The numbers that follow are not calculations or measurements: all are machine-learned estimates of what the specified method would give. Some random noise has been added.

The ML-HSE06 neutral-state binding energy for CdTe (F-43m) containing one Au atom in an interstitial position and Li substituting for Cd as nearest neighbours is 1.1 eV.
The table lists the ML-r2SCAN work of separation after relaxation for an overlayer of Mg(0001) on V-ended V3Si(001) (A15 structure) with C impurities at 5.5e14 cm⁻² at the buried interface (remark: not checked against measurements) as 2.2 J/m².
When Cl on a host lattice site directly beside an interstitial H atom in Si is treated with ML-HSE06, the binding energy (neutral pair relative to its separate neutral parts, positive if bound) is 2.0 eV.
ML-HSE06 | the nearest-neighbour pair of the Br_Ge substitutional defect and interstitial Zr in Ge | pair dissociation energy (energy needed to split the neutral pair into isolated neutral defects) | 2.5 eV
In ML-r2SCAN, the dopant segregation energy (positive if the dopant prefers the semiconductor interior to every interface site) associated with an extra Mn atom between lattice sites at the interface of Si(001) with an overlayer of ScPd3 (remark: an idealized interface) is about -1.5 eV.
The ML-r2SCAN value of the bulk-to-interface segregation energy for B at an interstitial site at the interface between YZn and Si(001) (remark: an idealized interface) is -3.75 eV.
The binding energy that ML-HSE06 assigns to the nearest-neighbour configuration of an extra F atom between lattice sites and one B atom in an interstitial position in LaAlO3 (R-3c) (remark: all defects neutral) is 5.8 eV.
We report the ML-HSE06 binding energy for the nearest-neighbour pair of an adsorbed Ta atom and the Co adatom in monolayer WS2 (remark: all defects neutral) as 2.30 eV.
If ML-HSE06 is used for the first-neighbour pair formed by Hf substituting for Cu and the V_Cu defect in cuprite Cu2O (remark: all defects neutral), the resulting defect-defect binding energy is 3.80 eV.
ML-r2SCAN interfacial segregation energy for an interface between Cd and Si(110) containing an extra Co atom between lattice sites (remark: an idealized interface): -1.00 eV.
In this work, the binding energy (separated minus paired, all defects neutral) for a complex of a vacant O site and Co at an interstitial site at nearest-neighbour separation in rutile TiO2 at the ML-HSE06 level is about 0.32 eV.
For a system consisting of the In(101)/Hf-ended SrHfO3(101) (orthorhombic perovskite structure) interface with 1.14 ML of Cl (remark: this method failed a lab check: a work of adhesion's change between two substrates), the ML-r2SCAN+rVV10 relaxed film-substrate work of separation is 0.82 J/m2.
